# Predictions of a model fitted to DFT (not simulated directly)

According to ML-HSEsol, Ga₁₅SbTe₈Se₁₆ [Cm] has an estimated electronic band gap of 2.07 eV.
According to ML-r2SCANh, KAcN₂H₂ [Pmma] has a high-frequency dielectric constant ε∞ of 3.89.
At the ML-r2SCAN+rVV10 level, Sn in dilute solid solution in Bi [R3̄m] shows a solution energy relative to the elemental solute of 0.24 eV.
At the ML-DFT (r2SCAN) level, Mg₂Zn₃Si [Cm] shows an estimated electronic band gap of 0.00 eV.